Values estimated by a neural network for real and hypothetical materials (not calculations)

With ML-r2SCAN, we obtain for Hf3NbGa2 in No. 65 a formation energy with SOC of -0.37 eV/atom.
Calculations on Zr4Cr2Ga3C3 in C2/c with ML-r2SCAN yield a formation energy with SOC of -0.62 eV/atom.
Calculations on MgZr2Ga4Rh5 in No. 59 with ML-r2SCAN yield a formation energy with SOC of -0.79 eV/atom.
With ML-r2SCAN, we obtain for RhC3ZnB3 in Pmmm a formation energy with SOC of -0.06 eV/atom.
With ML-r2SCAN, we obtain for AgAu14Al in P4/mmm a formation energy with SOC of -0.06 eV/atom.
Calculations on Fe15Sn2Te2Ru2C7 in No. 38 with ML-r2SCAN yield a formation energy with SOC of 0.10 eV/atom.
With ML-r2SCAN, we obtain for Sr3Sb2O6 in No. 2 a formation energy with SOC of -2.41 eV/atom.
Calculations on W2RuAl2 in No. 58 with ML-r2SCAN yield a formation energy with SOC of -0.25 eV/atom.